Machine-learning estimates, not calculations

Q: What does ML-r2SCAN+rVV10 give for I41/amd Mo2N(101) on Pm-3n V3Sb(100)?
A: The work of separation is 5.09 J/m².

Task: estimate the ML-r2SCAN+rVV10 result for β′-TaRu(101) with a rhombohedral NiS(11$\bar{2}$0) overlayer.
Answer: work of separation 3.18 J/m²

Q: What does ML-r2SCAN+rVV10 give for tetragonal Sn(100) with a hexagonal La(0001) overlayer?
A: The work of separation is 2.19 J/m².

Q: What does ML-r2SCAN+rVV10 give for P63/mcm Zr5Si3(10-10) on P63/mmc La(0001)?
A: The work of separation is 2.54 J/m².